Task: estimate the ML-HSE06 hybrid DFT result for a C-for-O substitution (C_{O}) in tetragonal MoSrO4 (space group I4_1/a, tetragonal) (remark: further charges may be stable).
Answer: transition level above valence band (+1/0) 3.42 eV

Task: estimate the ML-r2SCAN+rVV10 result for amorphous 43HfO2-26.9ZrO2-22.6WO3-7.5La2O3 (mol%) (remark: a learned potential made the glass).
Answer: Young's modulus 99 GPa

Q: What does ML-r2SCAN+rVV10 give for amorphous Si41Ge32Al27 oxynitride with 28% N (remark: a learned potential made the glass)?
A: The density is 3.33 g/cm³.

Q: What does ML-r2SCAN+rVV10 with HSE06 band edges give for Pm-3n Nb3Pt(110) on R-3m RbNdS2(10-14) (remark: this method failed a lab check; 4f levels left out)?
A: The electron barrier is 0.42 eV.

Q: What does an ML model of the study of adsorption in HSE06+D4 (starting from r2SCAN's structures) give for the (001) surface of La3Rh3Zn (space group Cmcm)?
A: The adsorption energy of COOH by HSE06+D4 is -2.48 eV.

Q: What does ML-HSE06 + spin-orbit coupling give for the interface of AlP with GaPSb (Sb fraction 0.5) on In0.3125Al0.6875P(110) (remark: this method failed a lab check)?
A: The hole barrier from the first layer into the second is -1.47 eV.

Q: What does ML-r2SCAN meta-GGA give for orthorhombic In6Zn6Y3Ba9O16 (space group Pnma, orthorhombic)?
A: The formation energy is -2.26 eV/atom.

Q: What does ML-r2SCAN+U give for tetragonal NiLu2O4 (space group I-4, tetragonal) (T = 300 K)?
A: The isotopically pure lattice thermal conductivity is 5.5 W/(m K).

Q: What does ML-r2SCAN with HSE06's shift give for amorphous 37Ta2O5-42.5ZrO2-11WO3-9.6SiO2 (mol%) (remark: a learned potential made the glass; this method failed a lab check)?
A: The predicted Tauc gap is 4.52 eV.

Q: What does ML-r2SCAN meta-GGA give for Cu alloyed with Mn (T = 700 K)?
A: The free energy of segregation to grain boundaries is -0.23 eV.

Q: What does ML-r2SCAN+U give for KSmFeO3 (space group Cmcm)?
A: The hole mass is 4.9 m_e.

Q: What does ML-r2SCAN+rVV10 with HSE06 band edges give for CuMnAs (001) deposited on InGaO3 (0001), lattice match 2 (remark: this method failed a lab check)?
A: The electron barrier is -0.11 eV.

Q: What does ML-r2SCAN with HSE06 band edges give for the 6H-SiC (0001)–LaRu2 interface (remark: this method failed a lab check)?
A: The electron barrier is 0.92 eV.

Task: estimate the ML-HSE06 hybrid DFT result for SrOsTeO6 (space group P312).
Answer: electronic permittivity 4.09

Task: estimate the ML-r2SCAN+D3 result for a-Ge15S7Si78 (remark: a learned potential made the glass).
Answer: predicted gap without tail states 1.67 eV

Q: What does ML-r2SCAN+rVV10 give for the NaI (100)/Ta3N5 (001) interface, lattice match 2 (remark: this method failed a lab check)?
A: The work of separation is 0.55 J/m².

Task: estimate the ML-r2SCAN+rVV10 result for Au(001) on Ti-ended Ti2GaC(0001) (211 MAX structure) (remark: this method failed a lab check).
Answer: work of separation 4.45 J/m²

Task: estimate the ML-HSE06 hybrid DFT result for monoclinic ReSr2LiN4 (space group P2_1/m, monoclinic).
Answer: predicted band gap 2.90 eV

Q: What does ML-r2SCAN+U+rVV10 give for Pt2CoBr6 (space group C2/m)?
A: The hole mass is 2.34 m_e.

Task: estimate the ML-r2SCAN meta-GGA result for orthorhombic Fe5P (space group Pmma, orthorhombic).
Answer: predicted band gap 0.00 eV

Q: What does ML-r2SCAN meta-GGA give for amorphous 73.3SiO2-16.3La2O3-10.5TiO2 (mol%) (remark: a learned potential made the glass)?
A: The formation energy is -3.17 eV/atom.

Task: estimate the ML-r2SCAN with HSE06's shift result for amorphous As39Te31Se30 (remark: a learned potential made the glass; this method failed a lab check).
Answer: predicted Tauc gap 0.98 eV

Task: estimate the ML-r2SCAN with HSE06 band edges result for interstitial O in SrWO4 (space group I41/a) (remark: further charges may be stable).
Answer: transition level above valence band (0/-1) 3.19 eV

Q: What does ML-r2SCAN meta-GGA give for amorphous SiO2/HfO2 with an oxide layer of 50% Ac and 50% Zr (remark: a learned potential made the glass; this method failed a lab check; the HfO2 is largely crystalline)?
A: The threshold shift is -0.408 V.

Q: What does ML-r2SCAN+rVV10 give for a film of Ta (110) on wolframite-structured MgWO4 (010) (remark: this method failed a lab check)?
A: The work of separation is 1.58 J/m².

Q: What does ML-r2SCAN+rVV10 with HSE06 band edges give for the PtS2 monolayer/Zn (10-10) interface (remark: this method failed a lab check)?
A: The electron barrier is 0.78 eV.

Task: estimate the ML-r2SCAN, quasi-harmonic to first order result for hexagonal Nb2Ti3N4 (space group P6/mmm, hexagonal).
Answer: mean linear thermal expansion at 300 K by r2SCAN 6.5 10⁻⁶/K

Q: What does ML-r2SCAN+rVV10 with HSE06 band edges give for R-3m KYS2(10-14) on I4/mmm Ca4Bi2O(001)?
A: The valence offset (film less substrate) is -2.85 eV.

Task: estimate the ML-r2SCAN meta-GGA result for CaNi2As3 (space group P6/mmm).
Answer: formation energy -0.53 eV/atom

Q: What does ML-r2SCAN meta-GGA give for orthorhombic Sc2B3Ga (space group Pmma, orthorhombic)?
A: The bulk modulus is 150 GPa.

Q: What does ML-r2SCAN meta-GGA give for W5O12F2 (space group Cmmm)?
A: The formation energy is -2.31 eV/atom.

Task: estimate the ML-r2SCAN+U result for monoclinic Pd2MnCl8 (space group C2/c, monoclinic).
Answer: hole mass 5.3 m_e